Rough figures, taken from calculations and perturbed at random

approximate HSE06 predicts that the N–Cu complex (N_O–Cuᵢ) in baddeleyite-type hafnium oxide (remark: the host may rearrange around N_O–Cu_i(-2)) has a (0/2-) charge transition level below the CBM of 0.57 eV.